Rough figures, taken from calculations and perturbed at random

## bulk 2H-MoS2 (P63/mmc), gallium diffusing interstitially, q = +1
approximate HSE06 results
remark: r2SCAN's barrier changed by -0.12 eV from the smaller supercell to the larger, so it may not be converged in the cell's size
migration barrier in the (0 0 1) plane: 1.15 eV

## Ge (Fd-3m), H migration by the interstitial mechanism, diamond-cubic, charge -1
approximate HSE06 results
barrier to long-range migration in three dimensions: 0.27 eV

## BeO (P63mc), B migration by the interstitial mechanism, wurtzite, charge +3
approximate r2SCAN results
remark: r2SCAN's barrier changed by +0.32 eV from the smaller supercell to the larger, so it may not be converged in the cell's size
barrier to long-range migration in three dimensions: 1.47 eV

## beta-Ga2O3 (C2/m), S on O's site next to interstitial O
approximate HSE06 results
remark: S_O–O_i(+2) has rearranged away from the named sites
binding energy Eb (positive if bound) for S_O (q = +2) + O_i (q = 0) → (S_O-O_i) (q = +2): 2.61 eV

## 4H-SiC, Be_Si-S_C
approximate HSE06 results
binding energy Eb (positive if bound) for neutral pair from neutral constituents: 7.64 eV

## HfZrO4 (Pc), C on O's site next to a vacancy of O, an ordered alloy
approximate HSE06 results
remark: the host may rearrange around C_O–v_O(+8); C_O–v_O(+8) may not be converged; the host may rearrange around C_O(+6); C_O(+6) may not be converged
binding energy Eb (positive if bound) for Fermi level at the host's own trapped hole's level: -0.55 eV

## zincblende GaP (F-43m), N_P-Te_P
approximate HSE06 results
binding energy Eb (positive if bound) for N_P (q = 0) + Te_P (q = +1) → (N_P-Te_P) (q = +1): -0.05 eV

## wurtzite AlN (P63mc), Be on Al's site next to Ca on Al's site
approximate HSE06 results
binding energy Eb (positive if bound) for Fermi energy at the conduction band edge: -0.2 eV